formula	symmetry	functional	mean acoustic wave velocity [km s⁻¹]
Hf3MgNi2	P4/mmm	ML-r²SCAN	2.3
Dy₃Zn₂	P4/mbm, tetragonal	ML-r²SCAN	1.9
ScCr3Sb2Te10	Cmmm	ML-r2SCAN+rVV10	2.1
Mo₂TaTi	Fm-3m, cubic	ML-r²SCAN	2.2